Formula; Space group; Case; Theory; Remark; Result
calcium triphosphide; C2/m; S_P, at the allowed chemical potentials that minimize its formation energy; ML-r2SCAN with HSE06 band edges; further charges may be stable; formation energy with Fermi level at valence band top (charge 0) 2.1 eV
Nb2CaPt; P4/mmm; -; ML-r2SCAN; -; formation energy with spin-orbit coupling -0.3 eV/atom
rhombohedral Ga2O3 (10-11) on a LiCl (100) substrate; -; -; ML-r2SCAN+rVV10 with HSE06 band edges; -; conduction offset (film less substrate) -3.8 eV
Sc3Ni12In intermetallic; P4/mmm; -; ML-r2SCAN; -; lowest plasma frequency 2.5 eV
PdZn5Mg10ErCa11; F-43m; -; ML-r2SCAN; -; mean interband ε2 from 800 to 2500 nm 48
holmium molybdenum silicide (HoMo2Si2); I4/mmm; -; ML-r2SCAN; -; reflectance (650 nm) 53 %
BaNiCO3F2; P63/m; -; ML-r2SCAN; -; elastic constant (C33) 103 GPa
YTa3O6; C2/m; -; ML-r2SCAN; -; net moment 0.00 μB per atom
CuBTe2; I-42d; -; ML-r2SCAN; -; refractive index 3.3
Sr3In2Ga2 intermetallic; Immm; -; ML-r2SCAN; -; resistivity times mean free path along worst axis 98 ×10⁻¹⁶ Ω m²
P22H18Cu4I4N4S2; P-1; -; ML-r2SCAN+rVV10; -; formation energy with spin-orbit coupling -0.2 eV/atom
Ba6Gd2O13; R-3c; -; ML-r2SCAN shifted to the HSE06 gap; -; estimated onset above band gap 0.18 eV
PdSrSiN; P4/nmm; -; ML-r2SCAN; -; bulk over shear modulus 2.1
BaSiSe3; Cmce; -; ML-r2SCAN+rVV10; -; highest phonon frequency 492 cm-1
Pt3In/CdZnTe2 (110) stack; -; -; ML-r2SCAN with HSE06 band edges; this method failed a lab check; hole barrier 0.8 eV
sodium indium bromide (Na2In3Br5); C2/m; -; ML-HSE06; -; estimated least direct gap 2.4 eV